Neither calculated nor measured, every value below is a machine-learned model's estimate of what the named method would find. Some random noise has been added.

The relaxed separation work (lower of the values for leaving the impurity on the film or on the substrate) for the interface between Al(001) and MgB2(10-11) (aluminium diboride structure) containing 1.2e15 F atoms per square centimetre (remark: not checked against measurements), according to ML-r2SCAN, is 0.8 J/m2.
We report the ML-r2SCAN+rVV10 interfacial work of separation (both surfaces relaxed, impurity retained by the one that binds it more strongly) for Ni(001) in contact with Y2SiO5(001) (X2 oxyorthosilicate structure) across an interface containing 6.2e14 S atoms per square centimetre (remark: this method failed a lab check: a work of adhesion's change between two substrates) as 0.68 J/m2.
Note on N-ended tungsten carbide-type TaN(10-12) covered first with an amount of N equivalent to 0.20 ML and then with Cu(111) (remark: not checked against measurements): relaxed separation work (lower of the values for leaving the impurity on the film or on the substrate) with ML-r2SCAN is about 1.2 J/m2.
The short answer is that the ML-r2SCAN relaxed work of adhesion for a layer of Pd(111) on a substrate of HfO2(101) (tetragonal zirconia structure) with F at an areal density of 11.1 nm^-2 sandwiched between them (remark: not checked against measurements) is about 1.7 J/m2.
For a system consisting of Bi(0001) on MgB-ended MgB2(10-14) (aluminium diboride structure) with Mn at 7.8 atoms per nm² where the two meet (remark: not checked against measurements), the ML-r2SCAN interfacial work of separation (both surfaces relaxed, impurity retained by the one that binds it more strongly) is 1.4 J/m2.
The entry for the Au(111)/α-MoB-type WB(112) junction incorporating B at an areal density of 13.8 nm^-2 (remark: not checked against measurements) records the ML-r2SCAN work of separation as 1.20 J/m2.
We report the ML-r2SCAN interfacial work of separation for the Cu(111)/Sc-ended ScB2(0001) (aluminium diboride structure) junction incorporating an amount of C equivalent to 3/4 ML (remark: not checked against measurements) as 2.30 J/m2.
For a system consisting of an overlayer of In(101) on VSi-ended V3Si(001) (A15 structure) with F at an areal density of 3.7 nm^-2 at the buried interface (remark: this method has passed no lab check, and failed one on pairs that react), the ML-r2SCAN+rVV10 relaxed separation work is 1.73 J/m².
Entry for Ag(111) on sinoite-type Si2N2O(010) with Cl at 9.3 atoms per nm² trapped beneath the film (remark: not checked against measurements): ML-r2SCAN work of separation (relaxed separated slabs minus the joined interface, per unit area, with the impurity on its preferred side) = 0.38 J/m2.
ML-r2SCAN+rVV10 predicts the work of separation for In(101) on Nb-ended Nb2AlC(0001) (211 MAX structure) with H at an areal density of 6.7 nm^-2 trapped beneath the film (remark: this method has passed no lab check, and failed one on pairs that react) to be 1.7 J/m².
Evaluating the work of separation (relaxed separated slabs minus the joined interface, per unit area, with the impurity on its preferred side) for NiAl(110) bonded to α-MoB-type WB(112) with an amount of C equivalent to 0.20 ML in between (remark: this method has passed no lab check, and failed one on pairs that react) with ML-r2SCAN+rVV10 gives 3.1 J/m².
For Ir(111)/B-ended aluminium diboride-type VB2(0001) with 11.1 Cl atoms per square nanometre between film and substrate (remark: this method has passed no lab check, and failed one on pairs that react), we find the ML-r2SCAN+rVV10 relaxed work of separation (cost per unit area of detaching the film, with the impurity on the more favourable face) to be 1.1 J/m².
